Machine-learning estimates, not calculations

ZrO2 (space group P21/c), vacancy-mediated Se diffusion, monoclinic, on O's site, paired with a vacancy of O, charge +2 by estimated r2SCAN => migration barrier 2.53 eV
elemental silicon-I, vanadium at an interstitial site paired with Be on a lattice site by ML-DFT-HSE06 => E$_{b}$ (energy cost of separating the pair) for Be$_\text{Si}^{2-}$ + vanadium$_\text{i}^{2+}$ ⇌ (Be$_\text{Si}$-vanadium$_\text{i}$)$^{0}$ 2.03 eV
α-quartz SiO2, Cu occupying one Si site as a nearest neighbour of substitutional I on the O site by ML-predicted HSE06 => binding energy of the neutral pair 8.34 eV
orthorhombic Si2N2O, Nb at a Si site paired with a V_Si vacancy by estimated HSE06 => binding energy of the neutral pair 2.99 eV
HfO2 (space group Pca21), substitutional Lu on the Hf site as a nearest neighbour of one O atom in an interstitial position by estimated HSE06 => energy released by the reaction Lu_Hf(-1) + O_i(-2) → Lu_Hf–O_i(-3) 0.07 eV
molybdenite (MoS2) (space group P63/mmc), nearest-neighbour pair of one Mn atom in an interstitial position and an extra F atom between lattice sites by ML-HSE06 (remark: shallow levels aren't counted) => location of ε(+1/0) above the valence band edge 1.16 eV
4H-SiC, single F interstitial immediately neighbouring the F_Si substitutional defect by estimated HSE06 => binding energy evaluated at the valence band's top 2.7 eV
Ge (space group Fd-3m), Mn migration by the interstitial mechanism, diamond-cubic, charge +1 by estimated r2SCAN => migration barrier 0.33 eV
wurtzite GaN (space group P63mc), nearest-neighbor pair of an extra, interstitial Cr atom and As in place of one Ga atom by surrogate HSE06 => charge-conserving binding energy for As_Ga(+2) + Cr_i(+1) → As_Ga–Cr_i(+3) -0.76 eV
zinc-blende InP (space group F-43m), B in place of one In atom paired with Cd on the In site by estimated HSE06 => binding energy with pair and constituents neutral 0.04 eV
ZrSiO4 (space group I41/amd), C replacing a Zr atom next to a Na atom at an interstitial site by estimated HSE06 (remark: shallow levels aren't counted) => +2/+1 thermodynamic level (from VBM) 0.45 eV
CoSi2, Br(Co) diffusing via V(Co), fluorite-type by ML-estimated r2SCAN => rate-limiting migration barrier 2.85 eV